ML-r2SCAN meta-GGA predicts that a crystalline Hf₃W electrode on a-HfSiO₄, with 2 interfacial O atoms per nm² (remark: a learned potential made the glass) has an unrelaxed W_ad of 2.66 J/m2.
ML-r2SCAN+U and HSE06 predicts that TlAu3O6 (space group C2/m) has an ε_∞ of 6.05.
ML-r2SCAN+rVV10 gives a (102)-oriented surface of tetragonal NaCd₂AlS₄ (sodium cadmium aluminum sulfide) (space group I4̄2m, No. 121) an ionization energy of 6.00 eV.
ML-DFT (PBEsol) gives a (310)-oriented surface of orthorhombic Y₂V₂Se (yttrium vanadium selenide) (space group Immm, No. 71) a WF of 3.32 eV.